| formula | theory | remark | density [g/cm³] |
|---|---|---|---|
| glassy Zn0.64W0.21Mg0.08Ga0.07O1.46 | ML-r²SCAN+rVV10 | a learned potential made the glass | 5.8 |
| amorphous Zr67Ti33 oxide | ML-r²SCAN+rVV10 | a learned potential made the glass | 5.0 |
| glassy As0.42S0.31Se0.27 | ML-r²SCAN+rVV10 | a learned potential made the glass | 3.8 |
| glassy Hf0.54Al0.46O1.77 | ML-r²SCAN+rVV10 | a learned potential made the glass | 7.1 |
| amorphous Sn67Mg20Ga7Te6 oxide | ML-r²SCAN+rVV10 | a learned potential made the glass | 6.0 |
| glassy Si0.7Ba0.21Ge0.09O1.79 | ML-r²SCAN+rVV10 | a learned potential made the glass | 3.2 |
| amorphous Ge23Ga17Te19S41 | ML-r²SCAN+rVV10 | a learned potential made the glass | 4.1 |
| amorphous Te61Ge23Nb9Al7 oxide | ML-r²SCAN+rVV10 | a learned potential made the glass | 5.1 |
| amorphous Co78P17Sc5 | ML-DFT-r2SCAN | a learned potential made the glass | 7.8 |
| melt-quenched amorphous Nb0.63Si0.31Co0.06 | ML-DFT-r2SCAN | a learned potential made the glass | 7.2 |
| amorphous In32Sn9Se59 | ML-r²SCAN+rVV10 | a learned potential made the glass | 5.6 |
| amorphous Hf40W36La24 oxide | ML-r²SCAN+rVV10 | a learned potential made the glass | 7.2 |
| amorphous Al39Hf29Si25Sc7 oxide | ML-r²SCAN+rVV10 | a learned potential made the glass | 5.0 |
| glassy Al0.54Ge0.18B0.15Lu0.13O1.59 | ML-r²SCAN+rVV10 | a learned potential made the glass | 4.3 |
| glassy Al0.79Si0.21Ox | ML-r²SCAN+rVV10 | a learned potential made the glass | 3.0 |
| glassy Si0.84Nb0.13Al0.03Ox | ML-r²SCAN+rVV10 | a learned potential made the glass | 2.5 |
| glassy Ti0.59Nb0.26Ge0.15O2.13 | ML-r²SCAN+rVV10 | a learned potential made the glass | 4.1 |
| glassy Ca0.37Ga0.27W0.22Sn0.14O1.72 | ML-r²SCAN+rVV10 | a learned potential made the glass | 5.2 |
| amorphous As20Ga2Te78 | ML-r²SCAN+rVV10 | a learned potential made the glass | 5.5 |
| glassy Te0.42Ge0.27Ag0.19Sb0.12 | ML-r²SCAN+rVV10 | a learned potential made the glass | 6.3 |
| amorphous In18Sb20As19Se43 | ML-r²SCAN+rVV10 | a learned potential made the glass | 5.4 |
| melt-quenched amorphous Co0.46Fe0.32Zr0.16Si0.06 | ML-DFT-r2SCAN | a learned potential made the glass | 7.8 |
| amorphous Fe65B23Si12 | ML-DFT-r2SCAN | a learned potential made the glass | 6.8 |
| glassy Hf0.57Y0.43O1.78 | ML-r²SCAN+rVV10 | a learned potential made the glass | 7.7 |